Ta$_{3}$Hf$_{2}$Si$_{4}$ (space group P2$_{1}$/c, monoclinic) was studied in ML-r2SCAN meta-GGA, where its absorptive part of the interband relative permittivity at 1 eV equals 35.7.